Values estimated by a neural network (not simulated directly):

crystal & theory & remark & predicted optical band gap Eg from the Tauc plot [eV] \\
\hline
Si0.45Y0.3Ta0.25OxNy glass (N/(N+O) = 0.6) & ML-r2SCAN with HSE06's shift & a learned potential made the glass; this method failed a lab check & 3.5 \\
amorphous Mo81Zn19 oxide & ML-r2SCAN with HSE06's shift & a learned potential made the glass; this method failed a lab check & 4.0 \\
Y0.62Ta0.38O1.88 glass & ML-r2SCAN with HSE06's shift & a learned potential made the glass; this method failed a lab check & 5.1 \\
Si0.56Ba0.34B0.1OxNy glass (N/(N+O) = 0.19) & ML-r2SCAN with HSE06's shift & a learned potential made the glass; this method failed a lab check & 5.2 \\
amorphous Al63Mg31Si6 oxide & ML-r2SCAN with HSE06's shift & a learned potential made the glass; this method failed a lab check & 5.2 \\
Al0.86Ge0.09La0.05O1.545 glass & ML-r2SCAN with HSE06's shift & a learned potential made the glass; this method failed a lab check & 5.6 \\
amorphous Ge34Ca27Al26Si13 oxide & ML-r2SCAN with HSE06's shift & a learned potential made the glass; this method failed a lab check & 5.0 \\
S52Sb48 glass & ML-r2SCAN with HSE06's shift & a learned potential made the glass; this method failed a lab check & 1.2 \\
Ge24Te64Ti12 glass & ML-r2SCAN with HSE06's shift & a learned potential made the glass; this method failed a lab check & 0.7 \\
amorphous Zr86Y14 oxide & ML-r2SCAN with HSE06's shift & a learned potential made the glass; this method failed a lab check & 5.1 \\
Al0.62Si0.29Ca0.09O1.6 glass & ML-r2SCAN with HSE06's shift & a learned potential made the glass; this method failed a lab check & 6.1 \\
Y0.82Ca0.18OxNy glass (N/(N+O) = 0.05) & ML-r2SCAN with HSE06's shift & a learned potential made the glass; this method failed a lab check & 3.9 \\
amorphous B33Si25Al24Mg18 oxynitride with 45% N & ML-r2SCAN with HSE06's shift & a learned potential made the glass; this method failed a lab check & 5.0 \\
Si0.6Ge0.24Ca0.16O1.84 glass & ML-r2SCAN with HSE06's shift & a learned potential made the glass; this method failed a lab check & 5.7 \\
amorphous Sn75Te15Se10 & ML-r2SCAN with HSE06's shift & a learned potential made the glass; this method failed a lab check & 0.3 \\
Hf0.92B0.08OxNy glass (N/(N+O) = 0.3) & ML-r2SCAN with HSE06's shift & a learned potential made the glass; this method failed a lab check & 3.7 \\
Sn0.75Pb0.25OxNy glass (N/(N+O) = 0.23) & ML-r2SCAN with HSE06's shift & a learned potential made the glass; this method failed a lab check & 2.3 \\
Al0.69Ti0.17Hf0.14O1.655 glass & ML-r2SCAN with HSE06's shift & a learned potential made the glass; this method failed a lab check & 4.4 \\
Zr0.61La0.22Sr0.17O1.72 glass & ML-r2SCAN with HSE06's shift & a learned potential made the glass; this method failed a lab check & 5.2 \\
Si0.91Hf0.09OxNy glass (N/(N+O) = 0.44) & ML-r2SCAN with HSE06's shift & a learned potential made the glass; this method failed a lab check & 4.4 \\
Ge31S40Si5Te24 glass & ML-r2SCAN with HSE06's shift & a learned potential made the glass; this method failed a lab check & 1.0 \\
Ta0.46La0.32Hf0.22O2.07 glass & ML-r2SCAN with HSE06's shift & a learned potential made the glass; this method failed a lab check & 5.0 \\
Ge5S47Te48 glass & ML-r2SCAN with HSE06's shift & a learned potential made the glass; this method failed a lab check & 0.8 \\
amorphous Zr42Ta38Si20 oxide & ML-r2SCAN with HSE06's shift & a learned potential made the glass; this method failed a lab check & 5.0 \\